GeSb₂Te₄ (GST124) (R3m, no. 160), Pm dopant on a Ge site / ML-r²SCAN+rVV10 with HSE06 band edges (remark: further charges may be stable; 4f levels left out) / transition level ε(+1/0) measured from the VBM: 0.4 eV